# Estimates from a network trained on simulations for real and hypothetical materials

Calculations on the (201) face of monoclinic RuCoAg₂ in P2₁, monoclinic with ML-r²SCAN yield an E_vac − E_F of 4.51 eV.